Surrogate-model predictions

formula; symmetry; system; theory; remark; result
low quartz (SiO2); -; K atom at an interstitial site beside interstitial K; ML-predicted HSE06; shallow levels aren't counted; +2/0 thermodynamic level below the CBM 2.73 eV
monoclinic HfO2; -; Ta_Hf substitution paired with an extra, interstitial Li atom; surrogate HSE06; shallow levels aren't counted; depth of the 0/-1 level below the CBM 0.11 eV
hexagonal La2O3; P-3m1; nearest-neighbour configuration of interstitial O and one Ti atom in place of a host La atom; ML-HSE06; shallow levels aren't counted; E_C − ε(+1/-1) 3.46 eV
bixbyite In2O3; Ia-3; W substituting for In next to P at a site normally held by In; ML-HSE06; shallow levels aren't counted; +5/+3 level below the conduction band minimum 0.99 eV
wurtzite AlN; P63mc; complex of Fe in place of one Al atom and a C atom at an interstitial site; ML-predicted HSE06; shallow levels aren't counted; transition level below conduction band (0/-1) 2.46 eV
HfZrO4; Pc; substitutional P on the Hf site and Fe on the Hf sublattice on neighbouring sites, an ordered alloy; ML-HSE06; shallow levels aren't counted; CBM-referenced depth of ε(0/-1) 2.49 eV
rock-salt MgO; -; Ag on Mg's site next to Li on Mg's site; surrogate HSE06; shallow levels aren't counted; CBM-referenced depth of ε(+1/0) 6.37 eV
zinc-blende SiGe; F-43m; Ag on Ge's site next to interstitial K, an ordered alloy; estimated HSE06; shallow levels aren't counted; charge transition level (+1/0) below the conduction band minimum 0.98 eV
diamond cubic Si; Fd-3m; extra Fe atom between lattice sites in the first coordination shell of an extra F atom between lattice sites; ML-estimated HSE06; shallow levels aren't counted; +1/0 level below the conduction band minimum 0.81 eV
hexagonal BN; -; complex of a Ge atom occupying a B site and N in place of one B atom; estimated HSE06; shallow levels aren't counted; charge transition level (+1/0) below the conduction band minimum 2.55 eV
sapphire (Al2O3); -; complex of a single O interstitial and the Al monovacancy at nearest-neighbour separation; ML-predicted HSE06; shallow levels aren't counted; transition level below conduction band (-1/-2) 5.7 eV
anatase TiO2; -; Cl occupying one O site with an extra Mn atom between lattice sites as its nearest neighbour; estimated HSE06; shallow levels aren't counted; CBM-referenced depth of ε(+2/+1) 0.47 eV